Estimates from a network trained on simulations for materials that may not exist.

With ML-DFT-r2SCAN, we obtain for InMo3N5 in P-1 an enthalpy of formation of -0.40 eV per atom.